orthorhombic BBe4Hf3Ni3V6 (Pmm2, no. 25) by ML-r²SCAN -> phonon-limited resistivity at 300 K 113 μΩ cm
tetragonal OsPa2 (I4/mcm, no. 140) by ML-PBEsol+SOC -> phonon-limited resistivity at 300 K 93 μΩ cm
rhombohedral Ag4Ba42Hg18Pt3 (R-3, no. 148) by ML-r²SCAN -> phonon-limited resistivity at 300 K 199 μΩ cm
ZnIr3 (P1) by ML-r²SCAN -> phonon-limited resistivity at 300 K 32.6 μΩ cm
orthorhombic IrRu3Zr4 (Pmmm, no. 47) by ML-r²SCAN -> phonon-limited resistivity at 300 K 10.9 μΩ cm
orthorhombic Hf3MgPt2 (Pmc21, no. 26) by ML-r²SCAN -> phonon-limited resistivity at 300 K 64 μΩ cm
orthorhombic Ga5HfIr6 (Immm, no. 71) by ML-r²SCAN -> phonon-limited resistivity at 300 K 19.1 μΩ cm
orthorhombic Ca2Si3Y (Cmme, no. 67) by ML-r²SCAN -> phonon-limited resistivity at 300 K 51 μΩ cm
cubic CSc4W (Fm-3m, no. 225) by ML-GGA-PBEsol -> phonon-limited resistivity at 300 K 131 μΩ cm
W2ReOs2C (I-4m2) by ML-r²SCAN -> phonon-limited resistivity at 300 K 28.9 μΩ cm
hexagonal As3Cu2Zr2 (P63/mmc, no. 194) by ML-r²SCAN -> phonon-limited resistivity at 300 K 53 μΩ cm
orthorhombic BaIn7Mg5 (Imm2, no. 44) by ML-r²SCAN -> phonon-limited resistivity at 300 K 23.1 μΩ cm
Y2CuN (Cmcm) by ML-r²SCAN -> phonon-limited resistivity at 300 K 64 μΩ cm
tetragonal GaGeIr2Pd2Sr4 (P-4, no. 81) by ML-GGA-PBEsol -> phonon-limited resistivity at 300 K 42.6 μΩ cm
tetragonal AlNaSi (P4/nmm, no. 129) by ML-r²SCAN -> phonon-limited resistivity at 300 K 90 μΩ cm
hexagonal CSnTi2 (P63/mmc, no. 194) by ML-PBEsol+SOC -> phonon-limited resistivity at 300 K 14.3 μΩ cm